{"formula": "amorphous La34Hf23Y23Al20 oxide", "xc": "ML-r2SCAN with HSE06's shift", "remark": "a learned potential made the glass; this method failed a lab check", "estimated Tauc bandgap Eg [eV]": 5.51}
{"formula": "NiPd2Au", "sg": "I4/mmm", "xc": "ML-LDA", "shear modulus G [GPa]": 61}
{"formula": "β-(In0.25Ga0.75)2O3/β-Ga2O3 (substrate: β-In0.25Ga1.75O3(−201))", "xc": "an ML model of a dielectric-dependent hybrid + spin-orbit coupling", "remark": "this method failed a lab check", "valence-band offset (first layer minus the second layer) [eV]": 0.20}
{"formula": "Bi3Cd5O12", "sg": "No. 148", "xc": "ML-r2SCAN", "shear modulus G [GPa]": 41.5}
{"formula": "Tl6SeS2(0001) surface", "sg": "No. 157", "xc": "ML-r2SCAN", "ionisation energy [eV]": 4.28}
{"formula": "As2Se3", "sg": "No. 14", "case": "vanadium at the arsenic position", "xc": "ML-HSE06", "remark": "further charges may be stable", "(-/0) acceptor level above the valence band [eV]": 1.31}
{"formula": "SrMg3Ga3B2Ru6", "sg": "No. 26", "xc": "ML-r2SCAN, quasi-harmonic to first order", "average linear CTE at room temperature (r2SCAN) [ppm/K]": 9.3}
{"formula": "1L GeS on an IrO2(110) electrode", "xc": "ML-r2SCAN+rVV10", "unrelaxed work of adhesion [J/m^2]": 2.77}
{"formula": "melt-quenched amorphous Zr0.52Zn0.43La0.05OxNy (N/(N+O) = 0.79)", "xc": "ML-r2SCAN+rVV10", "remark": "a learned potential made the glass", "Young's modulus (Y) [GPa]": 126}
{"formula": "LuNiBiO4", "sg": "No. 74", "case": "neutral vacant oxygen site (Va(O)), O-rich", "xc": "ML-r2SCAN+U", "formation energy E_f [eV]": 3.73}
{"formula": "Li4Mn2Cr3Rh3Br26", "sg": "No. 5", "xc": "ML-r2SCAN+U", "estimated energy gap [eV]": 0.97}
{"formula": "Ti3ZrN4", "sg": "No. 65", "xc": "ML-r2SCAN+rVV10", "bulk modulus K [GPa]": 287}